ML-r2SCAN+rVV10 predicts that a-Zn-Ga-O (cation ratio Zn:Ga = 69:31) (remark: a learned potential made the glass) has a formation energy relative to the pure elements of -1.70 eV atom⁻¹.